Estimates, from a fitted model

Columns: ML-estimated phonon thermal conductivity [W m⁻¹ K⁻¹]; ML-estimated volume per atom V₀ [Å³]; ML-estimated bulk modulus [GPa]; ML-estimated heat conductivity [W m⁻¹ K⁻¹]
TaIrSb$_{2}$ | 5.4 20.5 144 11.2
HfSbNi | 4.41 17.40 131 11.0
Cu$_{0.0095}$Ag$_{0.0005}$Bi$_{2}$Se$_{3}$ | 0.93 28.4 40.4 1.04
PdSi$_{0.94}$Ge$_{0.06}$ | 4.46 14.64 159 34.0
Pb0.79Sn0.21S | 0.72 25.8 43.8 0.68
Ca$_{5}$Nb$_{2}$Sb$_{6}$ | 1.58 28.7 47.7 1.59